Surrogate-model predictions

estimated HSE06 predicts that a B atom occupying a Ga site paired with B in place of one Ga atom in α-GaN has an association energy for B_Ga(0) + B_Ga(+1) → B_Ga–B_Ga(+1) of 0.51 eV.

ML-predicted HSE06 predicts that substitutional Hf on the Si site next to one Lu atom in place of a host Si atom in β-Si3N4 has a binding energy (attraction positive) for Hf_Si(0) + Lu_Si(-1) → Hf_Si–Lu_Si(-1) of 0.03 eV.

surrogate HSE06 predicts that a complex of substitutional vanadium on the silicon site and substitutional bismuth on the carbon site in 4H-carborundum has a binding energy (positive if they attract) (Fermi level at the conduction band's bottom) of 0.64 eV.

ML-estimated HSE06 predicts that the nearest-neighbour pair of W on the Hf sublattice and interstitial K in polar orthorhombic HfO2 has an energy lowering upon pairing, W_Hf(-1) + K_i(+1) → W_Hf–K_i(0) of 0.54 eV.

surrogate HSE06 gives the Al_Si-I_O complex in alpha-quartz SiO2 a complex binding energy, Al_Si(-1) + I_O(0) → Al_Si–I_O(-1) of 0.58 eV.

surrogate HSE06 predicts that a vacancy of Zn next to interstitial Li in wurtzite ZnO has a binding energy at E_F = the conduction band's bottom of 2.51 eV.

ML-HSE06 predicts that the Mg-on-Zr substitution as a nearest neighbour of the Zr monovacancy in monoclinic ZrO2 has a binding energy associated with Mg_Zr(-2) + v_Zr(-4) → Mg_Zr–v_Zr(-6) of -1.08 eV.

ML-estimated HSE06 gives As on Cd's site next to Be on Cd's site in zinc-blende CdTe a binding energy (positive if they attract) (Fermi level at mid-gap) of 0.14 eV.

surrogate HSE06 predicts that the 1NN complex of Be at a site normally held by Si with the Si interstitial in diamond cubic Si has a binding energy of the +1 complex of 3.23 eV.

estimated HSE06 gives a single Ge atom replacing Al paired with the B-on-La substitution at nearest-neighbour distance in rhombohedral LaAlO3 a binding energy evaluated at the valence band's top of -0.17 eV.

ML-predicted HSE06 predicts that one Mo atom in place of a host Ga atom and an extra Li atom between lattice sites on neighbouring sites in β-Ga2O3 has a Fermi-level-dependent binding energy at the conduction band's bottom of 0.08 eV.

ML-predicted HSE06 gives the nearest-neighbour pair of Na on the Zn sublattice and the Al-on-In substitution in InGaZnO4 [P2/m] (an ordered alloy) a reaction energy gain for Al_In(0) + Na_Zn(+1) → Al_In–Na_Zn(+1) of 0.44 eV.

ML-estimated HSE06 predicts that B on Y's site next to Fe on Y's site in cubic Y2O3 [Ia-3] has a binding energy with pair and constituents neutral of 0.49 eV.

ML-predicted HSE06 gives an extra, interstitial carbon atom beside phosphorus replacing an indium atom in zinc-blende InP [F-43m] a binding energy for E_F pinned at mid-gap of 1.64 eV.

ML-estimated HSE06 predicts that a Li atom occupying an In site next to Ta at an In site in bixbyite In2O3 has a binding energy (positive if they attract) (Li_In(-2) + Ta_In(+2) → Li_In–Ta_In(0)) of 1.85 eV.

ML-HSE06 gives Mo on Al's site next to interstitial Cr in α-Al2O3 a stabilization energy of the pair in Mo_Al(+1) + Cr_i(+2) → Mo_Al–Cr_i(+3) of -0.46 eV.

ML-HSE06 predicts that an In_Ge substitution next to an extra, interstitial Fe atom in germanium has a binding energy of the complex formed via In_Ge(-1) + Fe_i(+1) + h⁺ → In_Ge–Fe_i(+1) of 0.47 eV.

surrogate HSE06 predicts that As on Sn's site next to Li on Sn's site in litharge-type SnO has a pair binding energy at total charge 0 of 0.4 eV.

ML-predicted HSE06 predicts that Ta on Zr's site next to interstitial H in HfZrO4 [Pc] (an ordered alloy) has a binding energy (positive if they attract) (Ta_Zr(-2) + H_i(-1) → Ta_Zr–H_i(-3)) of 0.41 eV.

ML-HSE06 predicts that the S_As substitutional defect and the Na_Ga substitutional defect side by side in zinc-blende GaAs [F-43m] has a stabilization energy of the pair in Na_Ga(-2) + S_As(+1) → Na_Ga–S_As(-1) of 1.25 eV.

ML-HSE06 gives the first-neighbour pair formed by Al substituting for B and Ti on the B sublattice in h-BN [P63/mmc] an energy gain upon Al_B(0) + Ti_B(-1) → Al_B–Ti_B(-1) of 0.7 eV.

surrogate HSE06 gives the Mo_Ca-W_Ca pair in cubic CaF2 a binding energy of the neutral pair of 1.26 eV.

estimated DFT-HSE06 predicts that vanadium at an interstitial site next to Sc at the W position in 2H-tungsten diselenide [P6_3/mmc] has a binding energy (positive if they attract) (Fermi level at the valence band's top) of 1.15 eV.

ML-estimated HSE06 gives the first-neighbour pair formed by one I atom in place of a host S atom and the C_Zn substitutional defect in zinc-blende ZnS a fixed-charge binding energy (q = +1) of 1.05 eV.